Rough figures, taken from calculations and perturbed at random.

Next is Cd on Ga's site next to N on P's site in zinc-blende GaP (F-43m), where approximate HSE06 puts the Eb for Fermi level in the middle of the gap (isolated defects minus complex) at about 0.5 eV.
The value we adopt for the approximate r2SCAN Eb for Mg_{Hf}^-2 + Si_{Hf}^-1 ⇌ (Mg_{Hf}–Si_{Hf})^-3 (isolated defects minus complex) of the magnesium-silicon pair (Mg_{Hf}–Si_{Hf}) in ferroelectric orthorhombic hafnia is 0.2 eV.
Approximate r2SCAN puts the Eb for Hf_{Y}^+1 + N_{O}^+4 ⇌ (Hf_{Y}–N_{O})^+5 (isolated defects minus complex) for the hafnium-nitrogen pair (Hf_{Y}–N_{O}) in cubic yttria (Ia-3, cubic) (remark: Hf_Y–N_O(+5) may not be converged) at about -0.6 eV.
The approximate r2SCAN prediction for the Eb for Be_{Ga}^0 + V_{Ga}^+1 ⇌ (Be_{Ga}–V_{Ga})^+1 (isolated defects minus complex) of the beryllium-vacancy pair (Be_{Ga}–V_{Ga}) in wurtzite gallium(III) nitride (remark: Be_Ga–v_Ga(+1) can rearrange into a lower defect; the host may rearrange around Be_Ga–v_Ga(+1); Be_Ga–v_Ga can rearrange into a lower defect) is about 0.23 eV.
Checked the approximate HSE06 Eb for Fermi level at the conduction band minimum (isolated defects minus complex) for the nitrogen-silicon pair (N_{O}–Si_{Ga}) in IGZO (P2/m, monoclinic, ordered arrangement of the alloy atoms) and got about 0.60 eV.
The approximate r2SCAN Eb for Ga_{Hf}^0 + La_{Zr}^0 ⇌ (Ga_{Hf}–La_{Zr})^0 (isolated defects minus complex) for the gallium-lanthanum pair (Ga_{Hf}–La_{Zr}) in HZO (Pc, monoclinic, ordered arrangement of the alloy atoms) (remark: the host may rearrange around Ga_Hf–La_Zr(0)) is about 1.1 eV.
Result for the arsenic-nitrogen pair (As_{Ge}–N_{Ge}) in diamond-cubic germanium (Fd-3m, cubic), approximate HSE06 level, Eb for Fermi level in the middle of the gap (isolated defects minus complex): 1.25 eV.
Question: For Mg on Hf's site next to Si on Hf's site in monoclinic HfO2 (P21/c) (remark: the host may rearrange around Mg_Hf–Si_Hf(+1); a lower state of Mg_Hf–Si_Hf(+1) may be missing; the host may rearrange around Mg_Hf(+2)), what is the Eb for Fermi level at the host's own trapped hole's level (isolated defects minus complex) in approximate HSE06? Answer: 0.99 eV.
For Cl on O's site next to interstitial H in alpha-Al2O3 (R-3c) (remark: a lower state of Cl_O–H_i(+3) may be missing), the Eb for Fermi level at the valence band maximum (isolated defects minus complex) at the approximate HSE06 level of theory is about 0.68 eV.
